Machine-learning estimates, not calculations

surrogate r2SCAN+rVV10 run on cubic PaIr3(100)/cubic PrCd(111) interface finished: ideal work of separation = 4.06 J/m²
surrogate r2SCAN+rVV10 run on tetragonal indium(001)/orthorhombic platinum silicide (101) interface finished: ideal work of separation = 1.95 J/m²
surrogate r2SCAN+rVV10 run on film of rhodium(111) on lanthanum scandate (100) (orthorhombic perovskite type) (remark: this method failed a lab check: a work of adhesion's change between two substrates) finished: ideal work of separation = 1.64 J/m²
surrogate r2SCAN+rVV10 run on orthorhombic ditungsten carbide (101)/tetragonal Gd2BiO2(101) interface finished: ideal work of separation = 2.6 J/m²